crystal, method, remark, valence-band edge of the first layer above that of the second layer [eV]
"junction between Si0.75Ge0.25 and Si0.96875Sn0.03125, (001) orientation, at the in-plane lattice constant of Si0.25Ge0.75", ML-HSE06+SOC, this method failed a lab check, 0.08
"junction between In0.125Ga0.875As and Al0.125Ga0.875As0.1875P0.8125, (001) orientation, at the in-plane lattice constant of GaP", ML-HSE06+SOC, this method failed a lab check, 0.71
"junction between In0.125Ga0.875As and GaAs0.25P0.75, (001) orientation, at the in-plane lattice constant of GaAs", ML-HSE06+SOC, this method failed a lab check, 0.26
In0.25Al0.75As/In0.5Ga0.5As0.1875P0.8125 on GaAs(001), ML-HSE06+SOC, this method failed a lab check, 0.03
Al0.6875Ga0.3125N/In0.25Al0.625Ga0.125N on AlN(0001), ML-HSE06+SOC, this method failed a lab check, -0.53
In0.3125Al0.6875As0.5Sb0.5/Al0.125Ga0.875As0.3125Sb0.6875 on GaAs(110), ML-HSE06+SOC, this method failed a lab check, -0.33
"junction between In0.375Al0.125Ga0.5As0.375Sb0.625 and In0.25Ga0.75As0.5625Sb0.4375, (001) orientation, at the in-plane lattice constant of InP", ML-HSE06+SOC, this method failed a lab check, 0.18
Si0.8125Ge0.1875/Si0.3125Ge0.6875 on Si(001), ML-HSE06+SOC, this method failed a lab check, -0.53
"junction between Sn and In0.625Al0.375P, (110) orientation, at the in-plane lattice constant of GaAs", ML-HSE06+SOC, this method failed a lab check, 1.25
In0.3125Ga0.6875As0.1875Sb0.8125/InP on GaSb(001), ML-HSE06+SOC, this method failed a lab check, 0.78
"junction between InP and Al0.9375Ga0.0625As0.5Sb0.5, (110) orientation, at the in-plane lattice constant of GaSb", ML-HSE06+SOC, this method failed a lab check, -0.34
GaAs/Al0.5625Ga0.4375As on InP(001), ML-HSE06+SOC, this method failed a lab check, 0.32